ML estimates for possibly hypothetical materials

formula & symmetry & system & functional & remark & result \\
\hline
Ag(001) on PbO(001) (litharge structure) & - & - & ML-r²SCAN+rVV10 with HSE06 band edges & - & n-type barrier height 0.6 eV \\
BaLuCo$_{2}$C$_{2}$(001) surface & I$\bar{4}$m2, tetragonal & - & ML-DFT-r2SCAN & - & work function 1.9 eV \\
Si$_{0.27}$C$_{0.169}$N$_{0.562}$:H glass (11 at.% H, 2.621 g/cc) & - & - & ML-r²SCAN+rVV10 & a learned potential made the glass & energy of formation from the elements -0.7 eV/atom \\
Ba$_{2}$NiO$_{4}$ & I4/mmm, tetragonal & - & ML-DFT-r2SCAN & - & shear modulus 44 GPa \\
CuCdAlTe3 & I-42d & (105) surface, from the bulk band edges & ML-DFT-r2SCAN & - & IP 5.0 eV \\
RhAsSe & Pca2$_{1}$, orthorhombic & interstitial Se ($\mathrm{Se_{i}}$) diffusion, path: the easiest & ML-HSE06 on a learned potential's paths & - & E$_{m}$ 0.8 eV \\
CuZn(110) on LaAlO3(10−14) (rhombohedral perovskite structure) & - & - & ML-r²SCAN+rVV10 & this method failed a lab check & work of separation 1.0 J/m² \\
Hf$_{2}$RuOs(331) surface & Fm$\bar{3}$m, cubic & - & ML-DFT-r2SCAN & - & work function 4.1 eV \\
Ba2PbYbO6 & Cm & interstitial Yb, in the growth that favours it most & ML-r²SCAN with HSE06 band edges & further charges may be stable & formation energy for E$_{F}$ in the middle of the band gap 2.7 eV \\
Fr$_{2}$PtSe$_{2}$ & Immm, orthorhombic & - & ML-r²SCAN and r²SCAN+rVV10 & - & clamped-ion dielectric permittivity ε(∞) 5.8 \\
Pb$_{2}$AuI$_{7}$ & P$\bar{1}$, triclinic & - & ML-r²SCAN+rVV10, quasi-harmonic to first order & - & mean linear thermal expansion coefficient at 300 K from r2SCAN 28 10⁻⁶/K \\
CaSn(BO$_{3}$)$_{2}$ & R$\bar{3}$, rhombohedral & - & ML-r²SCANh & - & static ε$_{r}$ 8 \\
Lu$_{2}$HfO$_{4}$Se & R$\bar{3}$m, rhombohedral & - & ML-r²SCAN+U & - & clamped-ion dielectric permittivity ε(∞) 5.1 \\
film of SrCl$_{2}$(111) on Pr$_{2}$O$_{2}$Te(101) & - & - & ML-r²SCAN+rVV10 & this method failed a lab check & work of separation 0.4 J/m² \\
Mo(110) on KCl(001) (rock salt structure) & - & - & ML-r²SCAN+rVV10 with HSE06 band edges & - & n-type barrier height 2.0 eV \\
Co$_{3}$O$_{2}$F$_{4}$ & P2$_{1}$/c, monoclinic & - & ML-DFT-HSE06 & - & clamped-ion dielectric permittivity ε(∞) 4.1 \\
Ir$_{2}$Ni$_{3}$Pt$_{4}$ & C2/m, monoclinic & - & ML-DFT-r2SCAN & - & ω$_{p}$ 4.2 eV \\
La$_{3}$Mg$_{27}$NiPd$_{10}$ & R3m, rhombohedral & - & ML-DFT-r2SCAN & - & bulk modulus B 61 GPa \\
film of La$_{2}$O$_{2}$Se(01$\bar{1}$1) on Sb$_{2}$Se$_{3}$(100) & - & - & ML-r²SCAN+rVV10 with HSE06 band edges & - & VBO (La$_{2}$O$_{2}$Se relative to Sb$_{2}$Se$_{3}$) -0.1 eV \\
Sr$_{4}$HfN$_{4}$(011) surface & P$\bar{1}$, triclinic & - & ML-DFT-r2SCAN & - & IP 1.9 eV \\
Au(111)/Al-terminated Ti$_{2}$AlC(0001) & - & - & ML-r²SCAN+rVV10 & this method failed a lab check & work of separation 3.0 J/m² \\
Pb(001)/YVO$_{4}$(110) & - & - & ML-r²SCAN+rVV10 & this method failed a lab check & work of separation 0.3 J/m² \\
Ni$_{13}$Ir$_{8}$B$_{8}$ & F$\bar{4}$3m, cubic & - & ML-DFT-r2SCAN & - & ω$_{p}$ 2.5 eV \\
SiS$_{9}$ glass & - & - & ML-DFT-r2SCAN & a learned potential made the glass & static dielectric constant ε$_{0}$ 4.5 \\
Sr$_{3}$La(BO$_{3}$)$_{3}$ & R$\bar{3}$, rhombohedral & - & ML-DFT-r2SCAN & - & static ε$_{r}$ 12 \\
Zn$_{3}$Fe$_{2}$O$_{5}$(001) surface & Immm, orthorhombic & - & ML-r²SCAN+U & - & IP 4.0 eV \\
Ag$_{2}$MgGeSeS$_{3}$ & Cm, monoclinic & - & ML-DFT-r2SCAN & - & isotopically pure average lattice thermal conductivity at 300 K (r2SCAN, BTE) 0.8 W/mK \\
Hg$_{0.6875}$Zn$_{0.1875}$Cd$_{0.125}$Te/MgTe heterojunction on a (110) Hg$_{0.625}$Zn$_{0.375}$Te substrate & - & - & ML-HSE06+SOC & this method failed a lab check & VBO (Hg$_{0.6875}$Zn$_{0.1875}$Cd$_{0.125}$Te relative to MgTe) 1.1 eV \\
NaLi$_{2}$La$_{3}$P$_{6}$O$_{21}$ & C2, monoclinic & - & ML-DFT-HSE06 & - & clamped-ion dielectric permittivity ε(∞) 2.7 \\
Mn$_{2}$CrP$_{6}$Ir$_{3}$N$_{12}$ & C2, monoclinic & - & ML-r²SCAN+rVV10 & - & hole effective mass m$_{h}$* 2.7 m_e \\
ZnCo$_{2}$GeIr$_{8}$W$_{8}$ & P3m1, trigonal & - & ML-DFT-r2SCAN & - & ω$_{p}$ 2.9 eV \\
Mg3Cu3(AsO4)4 & C2 & - & ML-DFT-HSE06 & - & predicted energy band gap 3.9 eV \\